Surrogate-model predictions

CuAl2(211) [I4/mcm] on Sc2C(10-10) [P-3m1] was studied in ML-r2SCAN+rVV10, where its separation work equals 2.59 J/m^2. I4/mcm CuAl2(110) on P6/mmm YCo5(0001) was studied in ML-r2SCAN+rVV10, where its separation work equals 4.67 J/m^2. HoRh(111) [Pm-3m] on HfB2(10-11) [P6/mmm] was studied in ML-r2SCAN+rVV10, where its separation work equals 3.57 J/m^2. Within ML-r2SCAN+rVV10, Hf5Te4(110) [I4/m] on SiS2(010) [Ibam] (remark: this method failed a lab check: work of separation) is found to have a separation work of 0.37 J/m^2. Within ML-r2SCAN+rVV10, AlGaN2(100) [Pmc2_1] [wurtzite (11-20)] on Ar(100) [Fm-3m] is found to have a separation work of 0.15 J/m^2. Co2MnGe(110) [Fm-3m] on SrBi2Ta2O9(100) [Cmc2_1] was studied in ML-r2SCAN+rVV10 (remark: this method failed a lab check: work of separation), where its separation work equals 1.74 J/m^2. Within ML-r2SCAN+rVV10, Cu3Al(021) [Pmmn] on CoSn2(100) [I4/mcm] is found to have a separation work of 1.83 J/m^2. R-3c AlF3(11-20) on F-43m BeS(110) was studied in ML-r2SCAN+rVV10, where its separation work equals 0.84 J/m^2. SrSn2As2(0001) [R-3m] on Er2O2Se(01-11) [P-3m1] was studied in ML-r2SCAN+rVV10 (remark: this method failed a lab check: work of separation), where its separation work equals 0.35 J/m^2. Within ML-r2SCAN+rVV10, YNiSb(110) [F-43m] on HgCdTe2(112) [P-4m2] [zincblende (110)] is found to have a separation work of 1.68 J/m^2. YPt3(100) [Pm-3m] on PtSn2(111) [Fm-3m] was studied in ML-r2SCAN+rVV10, where its separation work equals 2.74 J/m^2. the Pt3Sn(111)–Al-terminated 211 MAX-structured Ti2AlC(0001) interface was studied in ML-r2SCAN+rVV10 (remark: this method has passed no lab check, and failed one on pairs that react), where its ideal work of separation (W_sep) equals 3.76 J/m^2. ScF3(100) [Pm-3m] on Ba3TiS5(001) [I4/mcm] was studied in ML-r2SCAN+rVV10, where its separation work equals 0.99 J/m^2. Cmcm LaRh(001) on P213 ZrOS(110) was studied in ML-r2SCAN+rVV10 (remark: this method failed a lab check: work of separation), where its separation work equals 2.21 J/m^2. PtIn2(111) [Fm-3m] on LiBr(100) [Fm-3m] was studied in ML-r2SCAN+rVV10 (remark: this method failed a lab check: work of separation), where its separation work equals 0.34 J/m^2. Within ML-r2SCAN+rVV10, HgCdTe2(100) [P-4m2] [zincblende (110)] on TiCoSb(110) [F-43m] is found to have a separation work of 1.41 J/m^2.